# Machine-learning estimates for real and hypothetical materials (not simulated directly)

Ba3SeO6 in R-3
functional: ML-r2SCANh
remark: without LO-TO splitting
top zone-centre optical mode: 711 cm-1

palmierite-type Ba3P2O8
functional: ML-r2SCANh
remark: without LO-TO splitting
top zone-centre optical mode: 1061 cm-1

LuYV2O8 in I-4m2
functional: ML-r²SCAN
remark: without LO-TO splitting
top zone-centre optical mode: 922 cm-1

Ba2AgO3 in Cmcm
functional: ML-r²SCAN
remark: without LO-TO splitting
top zone-centre optical mode: 514 cm-1

CaMgPbI3Br3 in Pc
functional: ML-r²SCAN
remark: without LO-TO splitting
top zone-centre optical mode: 254 cm-1

Na4Hf2Sn3O12 in R-3c
functional: ML-r²SCAN
remark: without LO-TO splitting
top zone-centre optical mode: 817 cm-1

Hf2TaBi in C2/m
functional: ML-r²SCAN
remark: without LO-TO splitting
top zone-centre optical mode: 179 cm-1

LuAl3O6 in Ama2
functional: ML-r²SCAN
remark: without LO-TO splitting
top zone-centre optical mode: 903 cm-1